Estimated by a model fitted to DFT

When Y on the Si sublattice with Ga occupying one C site as its nearest neighbour in 4H-SiC (P63mc) is calculated with ML-HSE06 (remark: shallow levels aren't counted), the E_C − ε(-1/-2) is 0.84 eV. We ran estimated HSE06 on a nearest-neighbor pair of a magnesium atom occupying a silicon site and carbon in place of one nitrogen atom in β-Si3N4 (remark: shallow levels aren't counted) and found that its E_C − ε(+2/+1) is 5.02 eV. We ran estimated HSE06 on a nearest-neighbor pair of niobium substituting for silicon and fluorine on the oxygen site in alpha-quartz SiO2 (remark: shallow levels aren't counted) and found that its ε(-1/-2) measured down from the conduction band edge is 0.74 eV. When Ag replacing a Cd atom paired with substitutional Ag on the Cd sublattice in zinc-blende CdTe is calculated with ML-predicted HSE06 (remark: shallow levels aren't counted), the E_C − ε(-1/-2) is 0.97 eV. When the first-neighbour pair formed by Ta on the Zr sublattice and S on the O sublattice in monoclinic ZrO2 (P21/c) is calculated with ML-HSE06 (remark: shallow levels aren't counted), the ε(+7/+5) measured down from the conduction band edge is 4.4 eV. When the nearest-neighbour configuration of Na at a site normally held by Ga and the Cd-on-Ga substitution in wurtzite GaN (P63mc) is calculated with ML-HSE06 (remark: shallow levels aren't counted), the transition level below conduction band (-1/-2) is 2.15 eV. We ran estimated HSE06 on Cl on the O site next to substitutional Li on the Ge sublattice in quartz-type GeO2 (remark: shallow levels aren't counted) and found that its CBM-referenced depth of ε(-1/-2) is 2.48 eV. When one Si atom in place of a host O atom adjacent to one Al atom in place of a host Zr atom in HfZrO4 (Pc) (an ordered alloy) is calculated with estimated HSE06 (remark: shallow levels aren't counted), the +3/+1 level below the conduction band minimum is 2.36 eV.